Estimated by a model fitted to DFT

monoclinic HfO2, Ta on the Hf sublattice as a nearest neighbour of a single Se atom replacing O; ML-HSE06; equilibrium binding energy at the conduction band's bottom: 0.71 eV